ML-r2SCAN+rVV10 gives Li(110) bonded to AlF3(10−10) (remark: this method failed a lab check) a work of separation of 0.91 J/m².
ML-HSE06 predicts that Li on Zn's site in ZnBeSi2N4 (P21) (remark: further charges may be stable) has a transition level above valence band (0/-1) of 0.67 eV.
an ML model of a dielectric-dependent hybrid with spin–orbit coupling predicts that the interface of β-(AlxGa1−x)2O3 (x = 0.75) with β-Al1.25In0.5Ga0.25O3 grown on β-Al0.75Ga1.25O3(−201) (remark: this method failed a lab check) has a hole barrier from the first layer into the second of -0.57 eV.
ML-r2SCAN+rVV10 predicts that monolayer SnS2 on CoSi2(110) has a unrelaxed work of separation of 4.08 J/m².
ML-r2SCAN+rVV10 gives the Ga_Sc–Sc_Ga double antisite in ScGa3As4 (P-43m) (charge: 0) an energy to exchange two nearby atoms of -0.23 eV.
ML-r2SCAN+U+rVV10 gives the (01-2) surface of TiNbO4(OH) (P-1) a surface energy of 0.85 J/m2.
an ML model of a dielectric-dependent hybrid with spin–orbit coupling predicts that the interface of LaScxIn1−xO3 (x = 0.25) with BaTiO3 grown on K0.5Ag0.5TaO3(001) (remark: this method failed a lab check) has an electron barrier from the first layer into the second of -2.28 eV.
ML-r2SCAN with HSE06 band edges gives the Be_{B} defect in LiBO2 (lithium metaborate) (I-42d) (growth conditions most conducive to defect formation) (remark: further charges may be stable) a formation energy with Fermi level in mid gap of -1.09 eV.
ML-r2SCAN+rVV10 gives Au2O3(110)/SnF3(100) (remark: this method failed a lab check) a work of separation of 1.21 J/m².
ML-r2SCAN gives the (10-14) surface of CsFeH3 (R-3m) an ionization energy of 2.60 eV.
ML-HSE06 gives Pb7CoPd8Te8O48 (P1) a formation energy of -0.77 eV/atom.
ML-r2SCAN predicts that Au3InTiTe4 (P-43m) (temperature: 300) has a mean lattice thermal conductivity with one isotope of each element at 300 K by the Boltzmann equation in r2SCAN of 0.52 W/(m K).